- MgMn2As2 (P-3m1): ML-r²SCAN incompressibility 62 GPa